Estimates, from a fitted model

For each compound: ML-estimated hardness [gigapascals]; ML-estimated modulus of compression [gigapascals]; ML-estimated average atomic volume [Å³]; ML-estimated formation enthalpy [eV/atom]
La-Co compound La₅Co₂: 1.69 31.4 29 -0.12
CrBi [P63/mmc]: 1.95 59 22 0.05
Al₀.₀₉Hf₀.₉₁B₂ (aluminum hafnium boride): 19.3 249 9.9 -1.03
GaFe2Cl7: 1.32 17.6 24 -1.23
Hf-La-Pt compound HfLaPt: 4.19 95 24 -0.88
FeCoRuPt0.9Au0.1 [Fm-3m]: 2.83 214 13.3 -0.08
Zr-Mn-Ga compound ZrMnGa₄: 4.85 107 16.2 -0.43
Fe2.547Sr0.283O4: 9.2 186 10.6 -1.85
Ga-Cd compound Ga₃Cd: 1.42 54 19.8 0.00
Ti₀.₃₁Hf₀.₆₉C₀.₈₂ (titanium hafnium carbide): 19.3 217 12.8 -1.03
PtAs0.0342Sb0.5358Bi1.35 [Pa-3]: 5.2 126 24 -0.37
Mn-Ru compound Mn₃Ru: 4.90 131 13.2 -0.12
CoFeNPd: 4.58 193 11.2 -0.12
barium thioaluminate (BaAl₂S₄): 2.39 37.6 25 -1.81
MgO₁.₉C₀.₁: 6.6 126 10.1 -2.25
NdCoC: 7.2 133 16.3 -0.36
Nb₂PbC (niobium lead carbide): 3.44 165 16.1 -0.39
Mn-Ga compound MnGa₆: 4.23 77 17.7 -0.10
BeP₂Si [I-42d]: 12.6 105 16.5 -0.50
Hf-Ti-Fe compound Hf₀.₉Ti₀.₁Fe₂: 10.3 172 14.3 -0.29
Sc-Co-Mo compound ScCo₁₀Mo₂: 5.8 206 12.1 -0.09
Pt-Fe-Mn-Al compound Pt₄₄Fe₆Mn₃₂Al₁₈: 5.2 172 14.8 -0.66
CoMoC₂ (cobalt molybdenum carbide): 17.1 293 9.4 -0.06
Ta-Re compound Ta₀.₉₈Re₀.₀₂: 1.56 201 18.0 -0.04
Ta-Cr compound Ta₂Cr: 6.6 222 16.2 -0.03
SiNiO3: 9.7 141 10.1 -2.38
Bi₂VS₂ (bismuth vanadium sulfide): 1.62 52 23 -0.53
Ag₃SbSe₃ [R3c]: 1.05 26.5 24 -0.18
Ti₀.₃₄Cr₀.₆₆C (titanium chromium carbide): 26.5 270 9.1 -0.39
Mn₆Si (manganese silicide): 7.5 117 12.3 -0.18
Rb-Sn compound Rb₈Sn₄₄: 1.09 33.7 33 -0.17
CrHS₅Tm: 3.52 54 18.0 -1.04